A fitted model's guesses for known or invented materials.

Calculations on ScHfFeAg (space group P4mm) with ML-DFT (r2SCAN) yield a reflectivity for light of wavelength 633 nm of 48.6 %.
Calculations on La$_2$Cr$_3$AuGa$_4$ (space group P$\bar{4}$m2) with ML-DFT (r2SCAN) yield a θ$_{Debye}$ of 290 K.
With ML-r2SCAN+rVV10, we obtain for Te16Pt9O8 (space group I4/mmm) an average interband ε₂ between 800 and 2500 nm of 10.8.
With ML-r2SCAN shifted to the HSE06 gap, we obtain for RbCsCdO$_2$ (space group C2/m) a real refractive index (589 nm) of 1.94.
With ML-DFT (r2SCAN), we obtain for TaNb$_2$Ir (space group Ama2) a DOS(E$_F$) (with SOC) of 0.436 per eV per atom.
Calculations on BaZrS$_3$ (space group Pnma) with ML-DFT (r2SCAN) yield an atomization energy per atom with SOC of 5.47 eV per atom.
With ML-DFT (r2SCAN), we obtain for a (010)-oriented surface of PuTaO$_4$ (space group P2/c) an estimated surface bandgap E$_g$ of 0.98 eV.
Calculations on Na6SrCa3Hf2O12 (space group P63/m) with ML-r2SCAN shifted to the HSE06 gap yield a direct absorption onset at α = 10 μm⁻¹ of 4.27 eV.
With ML-r2SCAN+SOC, we obtain for C7H4AgBrO2S2 (space group P2_1/c, #14) a VB spin splitting of 0.00 meV.
Calculations on K$_3$AlGeO$_5$ (space group Pna2$_1$) with ML-DFT (r2SCAN) yield a maximum shear piezoelectric coefficient d of 11.5 pC/N.
Calculations on C$_7$H$_4$AgIO$_2$S$_2$ (space group P2$_1$/c) with ML-r2SCAN+rVV10 yield an estimated minimum direct band gap of 1.89 eV.
With ML-DFT (r2SCAN), we obtain for Sr$_4$Al$_4$ZnCu$_{19}$ (space group P2$_1$/m) a lowest plasmon energy of 11.8 eV.
Calculations on TlAl$_2$As$_3$ (space group Cc) with ML-r2SCAN+rVV10 shifted to the HSE06 gap yield a direct absorption onset at α = 10 μm⁻¹ of 2.43 eV.
With ML-DFT (r2SCAN), we obtain for Zn$_3$Pd$_{13}$Cu$_2$ (space group P31m) a volumetric mass density of 10.9 g/cm^3.
Calculations on Ca$_6$Au$_2$Al (space group Immm) with ML-DFT (r2SCAN) yield an ε$_2$ at 1.5 eV excluding the intraband (Drude) term of 18.5.
With ML-r2SCAN+rVV10, we obtain for Tl$_3$BTe$_3$ (space group P2$_1$/m) an atomization energy per atom with SOC of 2.76 eV per atom.
With ML-HSE06+SOC, we obtain for Si0.59375Ge0.40625/Si0.8125Ge0.1875 on Ge(110) an estimated band gap of Si$_{0.8125}$Ge$_{0.1875}$ of 0.83 eV.
Calculations on Sr$_4$As$_4$O$_{11}$ (space group Pm) with ML-r2SCAN+U and HSE06 yield an absolute value of the hydrostatic piezoelectric charge coefficient of 2.82 pC/N.
With ML-r2SCAN+U+rVV10, we obtain for KCu$_2$TcCl$_8$ (space group P$\bar{1}$) a lattice vibrational free energy at 298 K of -27 meV/atom.
With ML-r2SCAN+U, we obtain for AgCoRuI$_6$ (space group P$\bar{3}$1c) a Curie–Weiss temperature of -7 K.
With ML-DFT (r2SCAN), we obtain for CsAgHg3 (space group Pm-3m) a volumetric mass density of 8.98 g/cm^3.
Calculations on La$_3$Fe$_3$Si$_4$ (space group P$\bar{3}$) with ML-DFT (r2SCAN) yield a CIELAB lightness L* of 74.4.
Calculations on Pt$_2$VAl (space group P4/mmm) with ML-DFT (r2SCAN) yield a real part of the dielectric constant at a wavelength of 633 nm of 6.6.
Calculations on Zr$_2$TaC$_2$ (space group C2/c) with ML-DFT (r2SCAN) yield a real part of the dielectric constant at a wavelength of 633 nm of 3.3.